Surrogate-model predictions

When MgB₂(101̄0) grown on BaNiF₆(112̄0) is calculated with ML-r2SCAN+rVV10 (remark: this method failed a lab check: work of separation), the work of interfacial separation is 4.41 J/m^2.